In0.75Al0.25As/AlAs0.875Sb0.125 on Al0.5625Ga0.4375Sb(001); ML-HSE06+SOC (remark: this method failed a lab check); electron barrier from In0.75Al0.25As into AlAs0.875Sb0.125 0.5 eV
interface of InxAl1−xP (x = 0.625) with In0.1875Al0.6875Ga0.125As, coherently strained to (110)-oriented GaAs; ML-HSE06+SOC (remark: this method failed a lab check); electron barrier from In0.625Al0.375P into In0.1875Al0.6875Ga0.125As 0.0 eV
interface of InxAl1−xAs (x = 0.375) with In0.5Al0.5As0.375P0.625, coherently strained to (001)-oriented InP; ML-HSE06+SOC (remark: this method failed a lab check); electron barrier from In0.375Al0.625As into In0.5Al0.5As0.375P0.625 0.0 eV
interface of AlxGa1−xSb (x = 0.6875) with AlSb, coherently strained to (001)-oriented Zn0.375Cd0.625Se; ML-HSE06+SOC (remark: this method failed a lab check); electron barrier from Al0.6875Ga0.3125Sb into AlSb -0.1 eV
interface of HgxCd1−xSe (x = 0.6875) with ZnxCd1−xTe (x = 0.8125), coherently strained to (001)-oriented GaSb; ML-HSE06+SOC (remark: this method failed a lab check); electron barrier from Hg0.6875Cd0.3125Se into Zn0.8125Cd0.1875Te 1.7 eV
In0.5625Al0.0625Ga0.375As/In0.6875Al0.25Ga0.0625As0.5P0.5 on InP(001); ML-HSE06+SOC (remark: this method failed a lab check); electron barrier from In0.5625Al0.0625Ga0.375As into In0.6875Al0.25Ga0.0625As0.5P0.5 0.4 eV
In0.375Ga0.625Sb/CdSe on ZnTe(001); ML-HSE06+SOC (remark: this method failed a lab check); electron barrier from In0.375Ga0.625Sb into CdSe -0.5 eV
In0.8125Ga0.1875As/CdO0.625Se0.1875Te0.1875 on AlAs0.5Sb0.5(001); ML-HSE06+SOC (remark: this method failed a lab check); electron barrier from In0.8125Ga0.1875As into CdO0.625Se0.1875Te0.1875 -0.2 eV
In0.8125Ga0.1875As/In0.1875Al0.0625Ga0.75As0.5Sb0.5 on InP(110); ML-HSE06+SOC (remark: this method failed a lab check); electron barrier from In0.8125Ga0.1875As into In0.1875Al0.0625Ga0.75As0.5Sb0.5 0.5 eV
Al0.75Ga0.25As0.5P0.5/Al0.0625Ga0.9375As0.4375Sb0.5625 on In0.9375Ga0.0625P(110); ML-HSE06+SOC (remark: this method failed a lab check); electron barrier from Al0.75Ga0.25As0.5P0.5 into Al0.0625Ga0.9375As0.4375Sb0.5625 0.1 eV
InAs0.6875P0.3125/Al0.375Ga0.625Sb on GaSb(110); ML-HSE06+SOC (remark: this method failed a lab check); electron barrier from InAs0.6875P0.3125 into Al0.375Ga0.625Sb 1.2 eV
Cd0.25Mg0.75Se0.6875Te0.3125/AlAs0.125Sb0.875 on InAs(001); ML-HSE06+SOC (remark: this method failed a lab check); electron barrier from Cd0.25Mg0.75Se0.6875Te0.3125 into AlAs0.125Sb0.875 0.5 eV
In0.0625Ga0.9375As/AlAs0.1875Sb0.8125 on InP(110); ML-HSE06+SOC (remark: this method failed a lab check); electron barrier from In0.0625Ga0.9375As into AlAs0.1875Sb0.8125 0.7 eV
interface of In0.125Al0.6875Ga0.1875N with MgxZn1−xO (x = 0.125), coherently strained to (0001)-oriented ZnO; ML-HSE06+SOC (remark: this method failed a lab check); electron barrier from In0.125Al0.6875Ga0.1875N into Mg0.125Zn0.875O -0.6 eV
interface of InxGa1−xAs (x = 0.1875) with In0.0625Al0.1875Ga0.75As0.5P0.5, coherently strained to (110)-oriented GaSb; ML-HSE06+SOC (remark: this method failed a lab check); electron barrier from In0.1875Ga0.8125As into In0.0625Al0.1875Ga0.75As0.5P0.5 0.4 eV
In0.5Al0.0625Ga0.4375As/Al0.25Ga0.75As0.8125P0.1875 on GaAs(001); ML-HSE06+SOC (remark: this method failed a lab check); electron barrier from In0.5Al0.0625Ga0.4375As into Al0.25Ga0.75As0.8125P0.1875 0.6 eV
interface of InxGa1−xAs (x = 0.3125) with AlAs1−xSbx (x = 0.4375), coherently strained to (001)-oriented In0.25Ga0.75As; ML-HSE06+SOC (remark: this method failed a lab check); electron barrier from In0.3125Ga0.6875As into AlAs0.5625Sb0.4375 0.6 eV
interface of InxGa1−xAs (x = 0.875) with In0.1875Al0.8125As0.875P0.125, coherently strained to (001)-oriented InP; ML-HSE06+SOC (remark: this method failed a lab check); electron barrier from In0.875Ga0.125As into In0.1875Al0.8125As0.875P0.125 0.9 eV
interface of MgO with Mg0.375Cd0.25Zn0.375O, coherently strained to (0001)-oriented In0.1875Al0.8125N; ML-HSE06+SOC (remark: this method failed a lab check); electron barrier from MgO into Mg0.375Cd0.25Zn0.375O -1.4 eV
interface of AlxGa1−xSb (x = 0.0625) with In0.1875Al0.0625Ga0.75Sb, coherently strained to (001)-oriented InP; ML-HSE06+SOC (remark: this method failed a lab check); electron barrier from Al0.0625Ga0.9375Sb into In0.1875Al0.0625Ga0.75Sb -0.1 eV
interface of In0.375Ga0.625As0.4375P0.5625 with In0.125Al0.3125Ga0.5625As0.8125P0.1875, coherently strained to (001)-oriented GaAs; ML-HSE06+SOC (remark: this method failed a lab check); electron barrier from In0.375Ga0.625As0.4375P0.5625 into In0.125Al0.3125Ga0.5625As0.8125P0.1875 0.3 eV
interface of GaAs1−xSbx (x = 0.75) with GaAs1−xPx (x = 0.3125), coherently strained to (001)-oriented In0.875Ga0.125As; ML-HSE06+SOC (remark: this method failed a lab check); electron barrier from GaAs0.25Sb0.75 into GaAs0.6875P0.3125 -0.3 eV
interface of ZnxCd1−xSe (x = 0.6875) with HgxZn1−xSe (x = 0.125), coherently strained to (001)-oriented In0.375Al0.625As; ML-HSE06+SOC (remark: this method failed a lab check); electron barrier from Zn0.6875Cd0.3125Se into Hg0.125Zn0.875Se 0.0 eV
interface of InxGa1−xAs (x = 0.125) with In0.5Al0.5As0.9375P0.0625, coherently strained to (001)-oriented InP; ML-HSE06+SOC (remark: this method failed a lab check); electron barrier from In0.125Ga0.875As into In0.5Al0.5As0.9375P0.0625 0.4 eV
interface of InxGa1−xAs (x = 0.3125) with InxGa1−xP (x = 0.9375), coherently strained to (001)-oriented AlP0.5625Sb0.4375; ML-HSE06+SOC (remark: this method failed a lab check); electron barrier from In0.3125Ga0.6875As into In0.9375Ga0.0625P 0.2 eV
InAs0.6875P0.3125/GaAs on Hg0.6875Zn0.3125Se(001); ML-HSE06+SOC (remark: this method failed a lab check); electron barrier from InAs0.6875P0.3125 into GaAs 0.2 eV
interface of In0.4375Al0.5625As0.875P0.125 with GaAs1−xSbx (x = 0.375), coherently strained to (001)-oriented GaSb; ML-HSE06+SOC (remark: this method failed a lab check); electron barrier from In0.4375Al0.5625As0.875P0.125 into GaAs0.625Sb0.375 -0.4 eV
interface of InxGa1−xSb (x = 0.3125) with AlAs1−xSbx (x = 0.3125), coherently strained to (001)-oriented InAs; ML-HSE06+SOC (remark: this method failed a lab check); electron barrier from In0.3125Ga0.6875Sb into AlAs0.6875Sb0.3125 0.1 eV
AlSb/In0.625Al0.3125Ga0.0625As0.8125Sb0.1875 on Al0.0625Ga0.9375Sb(001); ML-HSE06+SOC (remark: this method failed a lab check); electron barrier from AlSb into In0.625Al0.3125Ga0.0625As0.8125Sb0.1875 -1.0 eV
interface of InxAl1−xP (x = 0.125) with Zn0.25Cd0.3125Mg0.4375S0.75Se0.25, coherently strained to (001)-oriented GaP; ML-HSE06+SOC (remark: this method failed a lab check); electron barrier from In0.125Al0.875P into Zn0.25Cd0.3125Mg0.4375S0.75Se0.25 0.1 eV
interface of InxAl1−xSb (x = 0.1875) with InxGa1−xP (x = 0.8125), coherently strained to (110)-oriented InP; ML-HSE06+SOC (remark: this method failed a lab check); electron barrier from In0.1875Al0.8125Sb into In0.8125Ga0.1875P -0.4 eV
Ge/Al0.4375Ga0.5625As on GaP0.75Sb0.25(110); ML-HSE06+SOC (remark: this method failed a lab check); electron barrier from Ge into Al0.4375Ga0.5625As 0.3 eV